rubidium lutetium copper oxide (RbLu2CuO4) (P-3m1, trigonal)
functional: ML-r2SCAN
modulus of rigidity: 44.9 GPa

GaTe monolayer supported on Rh(100)
functional: ML-r²SCAN+rVV10 with HSE06 band edges
remark: this method failed a lab check
electron Schottky barrier: 0.90 eV

LiAsH2O3 (P41), at 300 K
functional: ML-r2SCAN
lattice contribution to thermal conductivity in the isotopically pure limit: 1.62 W/(m K)

ScTcN2 (Pnma)
functional: ML-r2SCAN
free-carrier plasma frequency: 1.89 eV